These calculated values have been blurred a little, so none is exact

formula  symmetry  system  theory  remark  result
wurtzite GaN  P63mc  Fe on Ga's site next to S on N's site  approximate HSE06  -  transition level below conduction band (+1/0) 1.36 eV
bixbyite In2O3  Ia-3  Mg on In's site next to Si on In's site  approximate HSE06  -  transition level below conduction band (+1/0) 1.66 eV
beta-silicon nitride  -  Al at the Si position neighboring Hf at the Si position  approximate HSE06  -  transition level below conduction band (0/-1) 5.18 eV
HfSiO4  I41/amd  La on Hf's site next to N on O's site  approximate HSE06  La_Hf–N_O(+4) may not be converged; the host may rearrange around La_Hf–N_O(+3); the host may rearrange around La_Hf–N_O(+4)  transition level below conduction band (+4/+3) 6.39 eV
monoclinic zirconia  -  H interstitial defect neighboring the O self-interstitial  approximate HSE06  -  transition level below conduction band (+1/-1) 3.06 eV
α-Al2O3  R-3c  Ga on Al's site next to Si on Al's site  approximate HSE06  -  transition level below conduction band (+1/-1) 1.2 eV
α-quartz SiO2  P3221  Ga on Si's site next to interstitial Cu  approximate HSE06  the host may rearrange around Ga_Si–Cu_i(-2)  transition level below conduction band (0/-2) 0.99 eV
diamond cubic Si  Fd-3m  Ge on Si's site next to interstitial Si  approximate HSE06  -  transition level below conduction band (0/-1) 0.11 eV